ScRh₃ in contact with silicon(111), with Ge segregation by ML-r2SCAN with HSE06 band edges (remark: this method failed a lab check) -> electron Schottky barrier 0.57 eV
Pt₃Si in contact with 6H-SiC(0001) by ML-r2SCAN with HSE06 band edges (remark: this method failed a lab check) -> electron Schottky barrier 1.63 eV
Hf₃Si₂ in contact with 6H-SiC(0001) by ML-r2SCAN with HSE06 band edges (remark: this method failed a lab check) -> electron Schottky barrier 0.72 eV
Cr₃B₄ in contact with zinc oxide (0001) by ML-r2SCAN with HSE06 band edges (remark: this method failed a lab check) -> electron Schottky barrier -0.15 eV
aluminum in contact with zinc oxide (101̄0) by ML-r2SCAN with HSE06 band edges (remark: this method failed a lab check) -> electron Schottky barrier -0.45 eV
Ti₃Cu₄ in contact with InGaP₂(001) by ML-r2SCAN with HSE06 band edges (remark: this method failed a lab check) -> electron Schottky barrier 0.71 eV
MgCu₂ in contact with H-terminated diamond(100) by ML-r2SCAN with HSE06 band edges (remark: this method failed a lab check) -> electron Schottky barrier 4.36 eV
YPb₃ in contact with InAlP₂(110) by ML-r2SCAN with HSE06 band edges (remark: this method failed a lab check) -> electron Schottky barrier 1.05 eV
MoNi₄ in contact with H-terminated diamond(100) by ML-r2SCAN with HSE06 band edges (remark: this method failed a lab check) -> electron Schottky barrier 4.83 eV
YIn in contact with zinc oxide (0001̄) by ML-r2SCAN with HSE06 band edges (remark: this method failed a lab check) -> electron Schottky barrier -0.12 eV
LaNi₃ in contact with F-terminated diamond(110) by ML-r2SCAN with HSE06 band edges (remark: this method failed a lab check) -> electron Schottky barrier 0.60 eV
Nb₃Pt in contact with SiGe(100) by ML-r2SCAN with HSE06 band edges (remark: this method failed a lab check) -> electron Schottky barrier 0.57 eV
terbium in contact with c-BN(001) by ML-r2SCAN with HSE06 band edges (remark: this method failed a lab check; 4f levels left out) -> electron Schottky barrier 3.47 eV
CrP2 on ZnO(0001) by ML-r2SCAN with HSE06 band edges (remark: this method failed a lab check) -> electron Schottky barrier -0.13 eV
V₃Pt in contact with AlGaN₂(0001̄) by ML-r2SCAN with HSE06 band edges (remark: this method failed a lab check) -> electron Schottky barrier 1.97 eV
ScGa₂ in contact with SiGe(110) by ML-r2SCAN with HSE06 band edges (remark: this method failed a lab check) -> electron Schottky barrier 0.53 eV